Machine-learning estimates, not calculations

Task: estimate the ML-estimated r²SCAN+rVV10 result for Rh2P(111) on top of LuVO4(100) (remark: this method failed a lab check: work of separation).
Answer: interface separation energy 0.8 J m-2

Q: What does ML-estimated r²SCAN+rVV10 give for Sb2Te(0001) on top of RbHoO2(10-14) (remark: this method failed a lab check: work of separation)?
A: The interface separation energy is 0.3 J m-2.

Q: What does ML-estimated r²SCAN+rVV10 give for Cu6Sn5(100) on top of La2BiO2(101)?
A: The interface separation energy is 1.2 J m-2.

Task: estimate the ML-estimated r²SCAN+rVV10 result for ScRh3(100) on top of Ag(110).
Answer: interface separation energy 3.1 J m-2

Q: What does ML-estimated r²SCAN+rVV10 give for Ru(10-10) on top of ThSe2(101) (remark: this method failed a lab check: work of separation)?
A: The interface separation energy is 2.4 J m-2.

Q: What does ML-estimated r²SCAN+rVV10 give for LaH2(111) on top of NiMnSb(100)?
A: The interface separation energy is 2.1 J m-2.

Q: What does ML-estimated r²SCAN+rVV10 give for P63mc InN(10-10) on Cmce LaOS(110)?
A: The interface separation energy is 1.4 J m-2.

Task: estimate the ML-estimated r²SCAN+rVV10 result for LaPd3(110) on top of BaSnO3(100) (remark: this method failed a lab check: work of separation).
Answer: interface separation energy 2.4 J m-2